These calculated values have been blurred a little, so none is exact.

With exchange and correlation described by approximate r2SCAN meta-GGA, the transition level above valence band (0/-2) for a substitutional Hf impurity at the Al site next to a substitutional Si impurity at the Al site in sapphire (alumina) is about 6.79 eV.
Next is Sn on Hf's site next to interstitial Cu in monoclinic HfO2 (P21/c) (remark: some electrons of Sn_Hf–Cu_i(-3) may be the host's own; the host may rearrange around Sn_Hf–Cu_i(-3)), where approximate HSE06 hybrid DFT puts the metastable transition level below conduction band (-2/-3) at about 0.50 eV.
Method: approximate HSE06 with spin–orbit coupling; property: hole barrier from the first layer into the second; structure: the junction between GaAs and AlAs₁₋ₓPₓ (x = 0.125), strained to GaAs (001); value: about 0.61 eV.
Result for Cl on O's site next to F on O's site in wurtzite ZnO (P63mc), approximate HSE06 hybrid DFT level, binding energy (positive if they attract) (between neutral defects): about 0.01 eV.
Next is a substitutional As dopant next to interstitial F in silicon, where approximate HSE06 hybrid DFT puts the binding energy (positive if they attract) (between neutral defects) at about 1.5 eV.
Property: segregation energy (from the interior of Si); system: Se in place of Ge or Si at the interface of Si0.75Ge0.25 on Si(001) (0.84×10¹⁴ per cm²) (remark: the alloy is an ordered stand-in); approximate r2SCAN meta-GGA value: about -0.03 eV.
Approximate PBE0 binding energy (positive if they attract) (Mg_Hf(0) + Ti_Hf(0) → Mg_Hf–Ti_Hf(0)) for a substitutional Mg impurity at the Hf site next to a substitutional Ti impurity at the Hf site in m-hafnium oxide: 0.16 eV.
Approximate PBE0 metastable transition level above valence band (-1/-2) for a substitutional Sc impurity at the Hf site next to a vacant O site in hafnium oxide (Pca2₁, #29): 5.59 eV.
For a substitutional S impurity at the O site next to a substitutional Ti impurity at the Ga site in monoclinic gallium oxide, the transition level above valence band (+1/0) expected from approximate r2SCAN meta-GGA is 2.74 eV.
When interstitial lithium at the interface of germanium grown on (111)-oriented silicon (areal density 1.95 × 10¹⁴ cm⁻²) is treated with approximate HSE06 hybrid DFT, the segregation energy (from the interior of Ge) is -0.20 eV.
The approximate r2SCAN meta-GGA functional places the binding energy (positive if they attract) (Hf_Al(+1) + La_Al(+2) → Hf_Al–La_Al(+3)) for a substitutional Hf impurity at the Al site next to a substitutional La impurity at the Al site in corundum (alumina) (remark: Hf_Al–La_Al(+3) may not be converged) at -0.31 eV.
Checked the approximate PBE0 transition level above valence band (+1/0) for a substitutional Mg impurity at the Si site next to interstitial F in low quartz (silica) (remark: Mg_Si–F_i(+1) can rearrange into a lower defect; the host may rearrange around Mg_Si–F_i(+1); Mg_Si–F_i(0) can rearrange into a lower defect; Mg_Si–F_i can rearrange into a lower defect) and got about 1.4 eV.
Turning to 1L-α-In₂Se₃ (tetrahedral In down) in contact with graphite, the approximate r2SCAN+rVV10 unrelaxed work of separation amounts to 0.5 J/m².
In the case of rhombohedral Ba₃Nb₂O₈(0001) deposited on trigonal Se(101̄0), the work of separation from approximate r2SCAN+rVV10 is about 0.5 J/m².
We consider Naᵢ diffusion in wurtzite beryllium oxide (P6₃mc, #186, +1 charge state), for which the approximate r2SCAN meta-GGA upper bound on the migration barrier (in all three dimensions) is 1.6 eV.
